crystal  space group  system  theory  remark  donor level (+/0) above Ev [eV]
Ga2SiTe  I-42d  F on Te's site  ML-HSE06  further charges may be stable  0.78
PtSiSb  Pbca  N on Sb's site  ML-HSE06  further charges may be stable  0.03
Ga1 N3 O13 Sn1 Sr3  Cc, #9  oxygen vacancy defect (v_O)  ML-DD-RSH-CAM  further charges may be stable  2.94
F3 K1 Mg1  Pm-3m, #221  fluorine-site sulfur (S_F)  ML-DD-RSH-CAM  further charges may be stable  5.13
BaZn2(PO4)2  P21/c  Al on Zn's site  ML-HSE06  further charges may be stable  5.47
minrecordite (CaZn(CO3)2)  -  zinc-site chromium (Cr_Zn)  ML-r2SCAN with HSE06 band edges  further charges may be stable  3.45
BaCuPaS4  P21/m  Sm on Ba's site  ML-r2SCAN+rVV10 with HSE06 band edges  further charges may be stable; 4f levels left out  1.26
Ru1 Sb1 Ta1  F-43m, #216  antimony-site selenium (Se_Sb)  ML-HSE06  further charges may be stable  1.26
Ca3 O1 Si1  Imma, #74  calcium-site praseodymium (Pr_Ca)  ML-HSE06  further charges may be stable; 4f levels left out  0.56
Ba5 O9 Pt2  P321, #150  hydrogen at an interstitial site (H_i)  ML-r2SCAN with HSE06 band edges  further charges may be stable  2.03
Li2 Nb4 O12 Zn1  P1, #1  oxygen vacancy defect (v_O)  ML-DD-RSH-CAM  further charges may be stable  4.91
Cu1 Ga1 Mg2 Se4  I-42m, #121  copper-on-magnesium antisite (Cu_Mg)  ML-DD-RSH-CAM  further charges may be stable  0.88
Au1 Sc1 Sn1  F-43m, #216  hydrogen at an interstitial site (H_i)  ML-r2SCAN with HSE06 band edges  further charges may be stable  0.12
Ag2 Li1 P1 Se4  I-4, #82  selenium-site fluorine (F_Se)  ML-r2SCAN with HSE06 band edges  further charges may be stable  0.68
Ca1 Fe3 Mn1 O16 Sr3  C2/c, #15  hydrogen at an interstitial site (H_i)  ML-r2SCAN with HSE06 band edges  further charges may be stable  1.72
Ca1 O6 Sc2 Ti1  R3, #146  calcium-site lithium (Li_Ca)  ML-DD-RSH-CAM  further charges may be stable  1.71
Se7 Te1 Zn8  F-43m, #216  selenium-on-zinc antisite (Se_Zn)  ML-r2SCAN with HSE06 band edges  further charges may be stable  0.41
Mo1 S1 Se1  P63mc, #186  hydrogen at an interstitial site (H_i)  ML-r2SCAN+rVV10 with HSE06 band edges  further charges may be stable  0.96
Sr4In2Te2Se5  P4/mbm  Sn on In's site  ML-r2SCAN+rVV10 with HSE06 band edges  further charges may be stable  1.46
Nb1 O4 Sc1  P2/c, #13  oxygen-site hydrogen (H_O)  ML-HSE06  further charges may be stable  4.19
Al1 In1 O4 Zn2  P-3m1, #164  indium-on-zinc antisite (In_Zn)  ML-HSE06  further charges may be stable  1.17
Nb1 O3 Tl1  Fd-3m, #227  thallium-site lanthanum (La_Tl)  ML-r2SCAN with HSE06 band edges  further charges may be stable  1.54
CdMg3Se4  P-43m  interstitial Mg  ML-r2SCAN with HSE06 band edges  further charges may be stable  2.96
Al1 Li1 S2  Pna21, #33  sulfur-on-aluminum antisite (S_Al)  ML-HSE06  further charges may be stable  1.55